Surrogate-model predictions

Calculations on WC(10-10) (P-6m2) grown on YN(100) (Fm-3m) with ML-estimated r²SCAN+rVV10 (remark: this method failed a lab check: work of separation) yield a work of separation of 1.49 J/m².
Calculations on ScPt(111) (Pm-3m) grown on Ir(110) (Fm-3m) with ML-estimated r²SCAN+rVV10 yield a work of separation of 4.85 J/m².
With ML-estimated r²SCAN+rVV10, we obtain for Ni2B(110) (I4/mcm) grown on BaWO4(101) (I41/a) (remark: this method failed a lab check: work of separation) a work of separation of 0.88 J/m².
Calculations on P63/mmc Ti2AlN(0001) on Pm-3m SrMg(100) with ML-estimated r²SCAN+rVV10 yield a work of separation of 2.36 J/m².
With ML-estimated r²SCAN+rVV10, we obtain for Ir4Si5(001) (P21/m) grown on Bi2O2Se(101) (I4/mmm) (remark: this method failed a lab check: work of separation) a work of separation of 1.17 J/m².
Calculations on Ca(111)/TiSi(001) (FeB type) with ML-estimated r²SCAN+rVV10 (remark: this method has passed no lab check, and failed one on pairs that react) yield a work of separation of 1.78 J/m².
Calculations on PtSi(101) (Pnma) grown on HfTe5(010) (Cmcm) with ML-estimated r²SCAN+rVV10 yield a work of separation of 0.82 J/m².
With ML-estimated r²SCAN+rVV10, we obtain for Mo3Al2C(100) (P4132) grown on Pd3Sn(111) (Pm-3m) a work of separation of 3.24 J/m².
With ML-estimated r²SCAN+rVV10, we obtain for Pnma PdSi(101) on P63/mmc InSe(0001) (remark: this method failed a lab check: work of separation) a work of separation of 0.58 J/m².
Calculations on Ti2AlN(0001) (P63/mmc) grown on YIr2(111) (Fd-3m) with ML-estimated r²SCAN+rVV10 yield a work of separation of 4.2 J/m².
With ML-estimated r²SCAN+rVV10, we obtain for P-3m1 PtSe2(0001) on Pm-3m YPd3(111) a work of separation of 1.55 J/m².
With ML-estimated r²SCAN+rVV10, we obtain for ZrO2(110) (Fm-3m) grown on Ba3MgNb2O9(11-20) (P-3m1) a work of separation of 1.72 J/m².
Calculations on TiIr3(110) (Pm-3m) grown on Mg2V2O7(001) (P-1) with ML-estimated r²SCAN+rVV10 (remark: this method failed a lab check: work of separation) yield a work of separation of 1.63 J/m².
With ML-estimated r²SCAN+rVV10, we obtain for P63mc GaN(11-20) on I41/amd TiO2(101) a work of separation of 0.86 J/m².
Calculations on Ru(10-11) (P63/mmc) grown on Nb2O5(100) (C2/c) with ML-estimated r²SCAN+rVV10 (remark: this method failed a lab check: work of separation) yield a work of separation of 1.81 J/m².
With ML-estimated r²SCAN+rVV10, we obtain for Pnma MoGe2(101) on P6/mmm MgB2(10-10) a work of separation of 3.04 J/m².